Estimated by a model fitted to DFT

cubic Pd13Te3(100)/tetragonal InGaP2(001) [zincblende (100)] interface
functional: ML-r2SCAN+rVV10
remark: this method failed a lab check: work of separation
work of separation (WoS): 2.38 J m-2

face-centered cubic Pt(111)/orthorhombic SrZnO2(100) interface
functional: ML-r2SCAN+rVV10
remark: this method failed a lab check: work of separation
work of separation (WoS): 1.24 J m-2

double perovskite Ca3WO6(010)/cubic MgAl2O4(110) interface
functional: ML-r2SCAN+rVV10
work of separation (WoS): 2.64 J m-2

L12 ScRh3(100)/Cu3Au-type VIr3(111) interface
functional: ML-r2SCAN+rVV10
work of separation (WoS): 4.95 J m-2

Fm-3m Ac(111) on Cmce KO(111)
functional: ML-r2SCAN+rVV10
remark: this method failed a lab check: work of separation
work of separation (WoS): 0.41 J m-2

WC-type ZrTe(10-11)/tetragonal CuGaS2(110) interface
functional: ML-r2SCAN+rVV10
remark: this method failed a lab check: work of separation
work of separation (WoS): 1.98 J m-2

hexagonal NbSi2(0001)/β-TeO3(0001) interface
functional: ML-r2SCAN+rVV10
remark: this method failed a lab check: work of separation
work of separation (WoS): 5.22 J m-2

Pm-3m Ba3SnO(100) on P63/mcm Zr5Ge3(10-10)
functional: ML-r2SCAN+rVV10
work of separation (WoS): 1.82 J m-2

Fm-3m Ag(110) on P42/mnm CrO2(101)
functional: ML-r2SCAN+rVV10
work of separation (WoS): 1.57 J m-2

Fm-3m PtIn2(110) on I-42d CuAlS2(110)
functional: ML-r2SCAN+rVV10
remark: this method failed a lab check: work of separation
work of separation (WoS): 0.81 J m-2

Pm-3m MgAu(100) on F-43m InSb(100)
functional: ML-r2SCAN+rVV10
remark: this method failed a lab check: work of separation
work of separation (WoS): 1.5 J m-2

orthorhombic Mo2C(010)/cubic TbHg(110) interface
functional: ML-r2SCAN+rVV10
work of separation (WoS): 3.32 J m-2

tetragonal Cr5B3(101)/tetragonal ThOS(001) interface
functional: ML-r2SCAN+rVV10
remark: this method failed a lab check: work of separation
work of separation (WoS): 2.24 J m-2

cubic Pd3Sn(100)/hexagonal LiO(10-12) interface
functional: ML-r2SCAN+rVV10
remark: this method failed a lab check: work of separation
work of separation (WoS): 1.54 J m-2

cubic LaRu2(111)/hexagonal Re(10-10) interface
functional: ML-r2SCAN+rVV10
work of separation (WoS): 3.46 J m-2

TiAl3-type NbGa3(112)/monoclinic ZrSe3(001) interface
functional: ML-r2SCAN+rVV10
remark: this method failed a lab check: work of separation
work of separation (WoS): 0.84 J m-2

P63/mmc NbSe2(0001) on P-3m1 MgI2(0001)
functional: ML-r2SCAN+rVV10
remark: this method failed a lab check: work of separation
work of separation (WoS): 0.23 J m-2

rock-salt NbN(100)/cubic CdSe(100) interface
functional: ML-r2SCAN+rVV10
remark: this method failed a lab check: work of separation
work of separation (WoS): 0.95 J m-2

I4/mmm TiAl3(001) on P63/mmc Ta3AlC2(0001)
functional: ML-r2SCAN+rVV10
work of separation (WoS): 4.79 J m-2

hexagonal TaS2(0001)/B32 LiGa(110) interface
functional: ML-r2SCAN+rVV10
work of separation (WoS): 1.24 J m-2

Pnnm NiSb2(101) on Fm-3m Pd(100)
functional: ML-r2SCAN+rVV10
work of separation (WoS): 2.99 J m-2

Fe2P-type Pd2Si(0001)/tetragonal CoSn2(100) interface
functional: ML-r2SCAN+rVV10
work of separation (WoS): 2.27 J m-2

I4/mcm Ba3SiO5(001) on Pnna GeAsSe(001)
functional: ML-r2SCAN+rVV10
work of separation (WoS): 0.41 J m-2

tetragonal CuGaTe2(110)/rhombohedral Bi2Se3(0001) interface
functional: ML-r2SCAN+rVV10
work of separation (WoS): 0.2 J m-2

scheelite-type SrZnF4(001)/layered perovskite Ca3Ti2O7(100) interface
functional: ML-r2SCAN+rVV10
work of separation (WoS): 1.37 J m-2

tetragonal PdHg(101)/rock-salt NbN(100) interface
functional: ML-r2SCAN+rVV10
work of separation (WoS): 1.67 J m-2

P21/c XeF3(10-1) on F-43m InP(111)B
functional: ML-r2SCAN+rVV10
work of separation (WoS): 2.18 J m-2

trigonal Sc2C(01-11)/cubic TaC(100) interface
functional: ML-r2SCAN+rVV10
work of separation (WoS): 3.39 J m-2

Fm-3m ScB12(110) on P42/mnm MoO2(100)
functional: ML-r2SCAN+rVV10
work of separation (WoS): 2.65 J m-2

cubic Ni3Ge(111)/cubic GaSb(110) interface
functional: ML-r2SCAN+rVV10
remark: this method failed a lab check: work of separation
work of separation (WoS): 1.79 J m-2

tetragonal ZrS(001)/cubic SrSe(100) interface
functional: ML-r2SCAN+rVV10
remark: this method failed a lab check: work of separation
work of separation (WoS): 0.36 J m-2

tetragonal Si3Ge(110) [diamond structure (100)]/B1 LuN(100) interface
functional: ML-r2SCAN+rVV10
work of separation (WoS): 1.59 J m-2